Surrogate-model predictions

Q: What does ML-estimated r2SCAN+rVV10 give for P63/mcm Y5Si3(0001) on P63/mmc MoSe2(0001) (remark: this method failed a lab check: work of separation)?
A: The ideal work of separation is 1.14 J/m².

Q: What does ML-estimated r2SCAN+rVV10 give for Cu (111) [Fm-3m] on an IrSi (011) [Pnma] substrate?
A: The ideal work of separation is 3.17 J/m².

Q: What does ML-estimated r2SCAN+rVV10 give for Ru(0001) on WO2(111) (tugarinovite structure) (remark: this method has passed no lab check, and failed one on pairs that react)?
A: The ideal work of separation is 2.82 J/m².

Q: What does ML-estimated r2SCAN+rVV10 give for Pnma PdSi(011) on I41/a BaWO4(101) (remark: this method failed a lab check: work of separation)?
A: The ideal work of separation is 0.76 J/m².